Surrogate-model predictions

According to estimated HSE06, a Cr_i interstitial beside silver substituting for hafnium in ferroelectric orthorhombic HfO2 has a binding energy (positive if they attract) (Ag_Hf(-3) + Cr_i(+2) → Ag_Hf–Cr_i(-1)) of 2.09 eV.